# Approximate values from a learned model for known or invented materials (not simulated directly)

[ML-r2SCAN meta-GGA] Nb₉Co₅Ge₈ (niobium cobalt germanide) (space group Immm, orthorhombic): reflectance (650 nm) = 53.3 %
[ML-r2SCAN meta-GGA] Ni₅CaMg₄ intermetallic (space group P4/mmm, tetragonal): reflectance (650 nm) = 63.7 %
[ML-r2SCAN meta-GGA] Li₃Y₈Zr₇Sc₂₈Cu₈ (space group P4/mmm, tetragonal): reflectance (650 nm) = 57.4 %
[ML-r2SCAN meta-GGA] Ba₁₀Sr₃In₄Co₄ intermetallic (space group C2/m, monoclinic): reflectance (650 nm) = 49.8 %